Estimates, from a fitted model

For each compound: ML-estimated bandgap [eV]; ML-estimated melting temperature [K]
K$_2$Pd$_3$S$_6$ = 1.4 949
Ga$_{0.75}$In$_{0.25}$P = 2.2 1450
FeFS = 1.8 1092
K2TiI6 = 1.1 736
Sb2Pb0.75Sr0.25O6 = 3.3 1547
KPb$_{1.6}$Sn$_{0.4}$Br$_5$ = 3.1 675
Ga$_3$TlSe$_2$P$_2$ = 1.7 1154
KSbAs$_2$S$_6$ = 2.1 710